Machine-learning estimates, not calculations

compound	symmetry	system	functional	remark	result
orthorhombic Si2N2O	-	As_O-O_i pair	surrogate HSE06	shallow levels aren't counted	+1/0 charge-state transition energy above the VBM 1.89 eV
4H-SiC	-	nearest-neighbor pair of Ru in place of one C atom and a C atom occupying a Si site	ML-predicted HSE06	shallow levels aren't counted	transition level above valence band (+3/+2) 0.57 eV
hexagonal GaN	-	Mo substituting for Ga and the Ni_i defect side by side	surrogate HSE06	shallow levels aren't counted	0/-1 thermodynamic level (from VBM) 3.2 eV
rock-salt MgO	-	O-site I with an adjacent O vacancy carrying total charge +1	ML-predicted r2SCAN	-	migration barrier 4.63 eV
WS2	P63/mmc	mobile interstitial Ga in charge state +1, bulk 2H	surrogate r2SCAN	-	migration barrier 1.28 eV
monoclinic Ga2O3	-	H at an interstitial site immediately neighbouring Re occupying one Ga site	ML-predicted HSE06	-	equilibrium binding energy at the conduction band's bottom 0.19 eV
HfZrO4	Pc	strontium substituting for zirconium next to a lithium interstitial, an ordered alloy	ML-predicted HSE06	-	neutral-state association energy 4.24 eV
zinc-blende InP	F-43m	first-neighbour pair formed by Ga occupying one P site and B on the In sublattice	surrogate HSE06	shallow levels aren't counted	ε(-1/-2) − E_V 1.25 eV
TiO2	-	Sn(i)^0, rutile	surrogate r2SCAN	-	migration barrier 1.15 eV
C	Fd-3m	Cl on C's site next to interstitial Na	estimated HSE06	-	binding energy of the 0 complex 2.94 eV
α-quartz SiO2	-	P_O-H_i pair	surrogate HSE06	shallow levels aren't counted	depth of the +2/+1 level below the CBM 6.39 eV
YF3	Pnma	interstitial As atoms in the +3 charge state, orthorhombic	estimated r2SCAN	-	diffusion barrier 1.72 eV
CaF2	Fm-3m	1NN complex of Cl occupying one F site with the Ca monovacancy	ML-estimated HSE06	shallow levels aren't counted	ε(+1/0) referenced to the valence band edge 1.82 eV
monoclinic ZrO2	-	F_O-Sn_Zr complex	ML-predicted HSE06	shallow levels aren't counted	thermodynamic +1/-1 level above the valence band 3.87 eV
wurtzite AlN	-	Sc-on-Al substitution and one Zr atom in place of a host Al atom side by side	estimated HSE06	shallow levels aren't counted	transition level below conduction band (+1/0) 1.34 eV
silicon	-	nearest-neighbour configuration of Sb on the Si sublattice and Zn at a site normally held by Si	ML-estimated HSE06	-	binding energy (positive if they attract) (Sb_Si(+1) + Zn_Si(-2) → Sb_Si–Zn_Si(-1)) 1.2 eV